Estimates for ideal, clean interfaces

{"formula": "HgIn (101̄4) [R3̄m] on top of Y₂C (101̄4) [R3̄m]", "xc": "estimated r2SCAN+rVV10", "work of separation [J/m²]": 1.92}
{"formula": "Pd (111) [Fm3̄m] on top of ScB₂ (112̄0) [P6/mmm]", "xc": "estimated r2SCAN+rVV10", "work of separation [J/m²]": 4.72}
{"formula": "Ti (0001) [P6₃/mmc] on top of Pr₂O₃ (0001) [P3̄m1]", "xc": "estimated r2SCAN+rVV10", "remark": "this method failed a lab check: work of separation", "work of separation [J/m²]": 2.37}
{"formula": "Fm-3m BaF2(111) on F-43m BN(111)A", "xc": "estimated r2SCAN+rVV10", "work of separation [J/m²]": 0.94}
{"formula": "Au(111) on AlF3(10−10) (rhombohedral trifluoride structure)", "xc": "estimated r2SCAN+rVV10", "remark": "this method failed a lab check: a work of adhesion's change between two substrates", "work of separation [J/m²]": 0.22}
{"formula": "Fm-3m TiN(100) on Fm-3m LuS(100)", "xc": "estimated r2SCAN+rVV10", "work of separation [J/m²]": 1.02}
{"formula": "I41/amd Mo2N(001) on Pm-3m CsCl(110)", "xc": "estimated r2SCAN+rVV10", "remark": "this method failed a lab check: work of separation", "work of separation [J/m²]": 0.55}
{"formula": "LaSb (100) [Fm3̄m] on top of Rb₂HgO₂ (001) [I4/mmm]", "xc": "estimated r2SCAN+rVV10", "remark": "this method failed a lab check: work of separation", "work of separation [J/m²]": 0.2}
{"formula": "Ta₃B₂ (111) [P4/mbm] on top of Zr₂Ni (110) [I4/mcm]", "xc": "estimated r2SCAN+rVV10", "work of separation [J/m²]": 4.69}
{"formula": "Ra (110) [Im3̄m] on top of PtSe₂ (0001) [P3̄m1]", "xc": "estimated r2SCAN+rVV10", "work of separation [J/m²]": 1.11}
{"formula": "Pnma NiSi(001) on P42/nmc HgI2(001)", "xc": "estimated r2SCAN+rVV10", "remark": "this method failed a lab check: work of separation", "work of separation [J/m²]": 0.6}
{"formula": "NbSe₃ (001) [P2₁/m] on top of Ni₃Sn₄ (201̄) [C2/m]", "xc": "estimated r2SCAN+rVV10", "work of separation [J/m²]": 0.94}
{"formula": "Pnma BaBr2(100) on I4/mmm CaO2(001)", "xc": "estimated r2SCAN+rVV10", "work of separation [J/m²]": 0.28}
{"formula": "P-4m2 AlGaAs2(100) [zincblende (110)] on P4mm PbTiO3(100)", "xc": "estimated r2SCAN+rVV10", "work of separation [J/m²]": 1.06}
{"formula": "I4/mmm Hf3Te2(001) on Fd-3m Si(100)", "xc": "estimated r2SCAN+rVV10", "remark": "this method failed a lab check: work of separation", "work of separation [J/m²]": 1.36}
{"formula": "Pnma Pd3B(010) on R-3c LaAlO3(0001)", "xc": "estimated r2SCAN+rVV10", "remark": "this method failed a lab check: work of separation", "work of separation [J/m²]": 1.24}
{"formula": "Al (111) on a B-terminated YB₂ (0001) substrate", "xc": "estimated r2SCAN+rVV10", "remark": "this method has passed no lab check, and failed one on pairs that react", "work of separation [J/m²]": 3.79}
{"formula": "BiOF (001) [P4/nmm] on top of CaTiO₃ (010) [Pnma]", "xc": "estimated r2SCAN+rVV10", "work of separation [J/m²]": 1.53}
{"formula": "Pm-3n V3Sb(100) on P63/m Ti3Se4(10-10)", "xc": "estimated r2SCAN+rVV10", "work of separation [J/m²]": 2.32}
{"formula": "MnAs (101̄0) [P6₃/mmc] on top of Pd₄Se (001) [P4̄2₁c]", "xc": "estimated r2SCAN+rVV10", "work of separation [J/m²]": 2.54}
{"formula": "P63/mmc Cr2AlC(0001) on R-3 SbI3(0001)", "xc": "estimated r2SCAN+rVV10", "remark": "this method failed a lab check: work of separation", "work of separation [J/m²]": 1.51}
{"formula": "Pd (111) on a NbO (110) substrate", "xc": "estimated r2SCAN+rVV10", "remark": "this method has passed no lab check, and failed one on pairs that react", "work of separation [J/m²]": 3.6}
{"formula": "Nb₃Te (110) [Pm3̄n] on top of K₃Bi (0001) [P6₃/mmc]", "xc": "estimated r2SCAN+rVV10", "remark": "this method failed a lab check: work of separation", "work of separation [J/m²]": 0.94}
{"formula": "GaSb (100) [F4̄3m] on top of NaI (110) [Fm3̄m]", "xc": "estimated r2SCAN+rVV10", "work of separation [J/m²]": 0.35}